Approximate values: calculated results with some random noise added.

The value we adopt for the approximate r2SCAN E(Ga site, 4th atomic layer of GaAs) − E(main interface site) of substitutional Sn on the Al or Ga site at the Al₀.₅Ga₀.₅As/GaAs(001) heterointerface (1.56 x 10^14 cm^-2) is 0.05 eV.
Approximate HSE06 predicts the energy at the top of the highest solute-atom jump for the F–vacancy pair moving on the O sublattice in rhombohedral LAO (+1 charge state) (remark: At the highest saddle the closed shell isn't the lowest electronic state) to be about 3.26 eV.
The approximate r2SCAN result for the (+/0) CTL above the VBM of substitutional As on the N site (As_{N}) in gallium nitride is 0.4 eV.
Applied to Sb replacing As at the interface between AlAs and the GaAs(001) substrate (0.78 x 10^14 cm^-2), approximate r2SCAN gives the change in band lineup (AlAs minus GaAs) as 0.0 eV.
Note that the approximate r²SCAN+rVV10 with HSE06 band edges Schottky barrier to the valence band for a cubic ZrRu(110)/cubic manganese(II) oxide (100) stack (remark: this method failed a lab check: a barrier's change between two metals on one substrate) is about 1.61 eV.
In the approximate HSE06+SOC description of the junction between indium phosphide and In₀.₇₅Ga₀.₂₅As₀.₅P₀.₅, strained to AlAs₀.₂₅Sb₀.₇₅ (001), the VBM of the first layer relative to the second layer is -0.1 eV.
[approximate r2SCAN] The energy at the top of the highest solute-atom jump for Te migration by the vacancy mechanism in BAs (F-43m, zinc-blende, on As's site, paired with a vacancy of As, charge -2) (remark: In r2SCAN the search met a form with two or more host atoms on other elements' sites, 8.0 eV under the path's top; The r2SCAN search in 64 sites also met a path whose top is at only about 7.8 eV; The program warned of excitonic_instability at the lowest form or on the highest hop, so an electronic state may not be the lowest) is 6.7 eV.
Density functional theory with approximate HSE06 puts the binding energy Eb (isolated defects minus complex) for (C_{O}-Mg_{Ga}) (q = -2) formed from C_{O} (q = -1) + Mg_{Ga} (q = -1) for the Mg-C pair (Mg_{Ga}–C_{O}) in β-gallium(III) oxide at -0.85 eV.
Checked the approximate HSE06 3D migration barrier for the In–vacancy pair moving on the Ga sublattice in gallium antimonide (-3 charge state) and got 1.88 eV.
Entry for Te replacing As at the interface between AlAs and the GaAs(001) substrate (1.56 x 10^14 cm^-2): approximate HSE06 site energy when replacing arsenic in the interior of AlAs, with the main interface site taken as zero = -0.01 eV.
The entry for a Σ11(113) grain boundary in iridium with hydrogen occupying interstitial position 1 records the approximate r²SCAN (Ansatz, on a learned potential's structure, mesh ang: 32) segregation energy per defect as -0.74 eV.
The VBM of the film relative to the substrate for the rhombohedral Ba₂NF(0001)/hexagonal molybdenum ditelluride (0001) heterointerface, according to approximate r²SCAN+rVV10 with HSE06 band edges, is about 0.3 eV.
Modelling F on O's site next to a vacancy of O in rhombohedral LaAlO3 (R-3c) with approximate HSE06, one finds that the binding energy Eb (isolated defects minus complex) for neutral pair from neutral constituents is -0.1 eV.
